Estimates, from a fitted model

Table. ML-estimated band-gap energy [eV].
Cl2 Cu2 Ge5 Ni6 O17 2.76
CsHg2Br3.8Cl1.2 3.19
KF0.3I0.7 6.07
K2 Li2 O13 P2 Sm4 6.26
Hf1 Pb1 Se3 0.91
Al3 Te5 Tl1 1.73
CsPbI1.65Br1.35 2.09
Ho1 In3 S6 1.19